Fm-3m TiN(100) on I41/amd LuPO4(110) was studied in ML-r2SCAN+rVV10 with HSE06 band edges (remark: this method failed a lab check), where its Ec − EF at the interface equals 2.38 eV.
Within ML-r2SCAN+rVV10 with HSE06 band edges, the WC(112̄0)/La₂TiO₅(100) interface (remark: this method failed a lab check) is found to have an Ec − EF at the interface of 1.15 eV.